Cu2ZnMnTe4(100) slab (I-42m, tetragonal)
functional: ML-r2SCAN
surface energy: 0.34 J/m2

Ga4BiSb3 (R3m, rhombohedral)
functional: ML-r2SCAN
shear modulus: 31.5 GPa

glassy zirconium-germanium-arsenic-phosphorus (38 at.% Zr, 35 at.% Ge, 12 at.% As and 15 at.% P)
functional: ML-r²SCAN+rVV10
remark: a learned potential made the glass
density: 6.00 g/cm³

ZrFePd(211) slab (Imma, orthorhombic)
functional: ML-r2SCAN
work function: 4.00 eV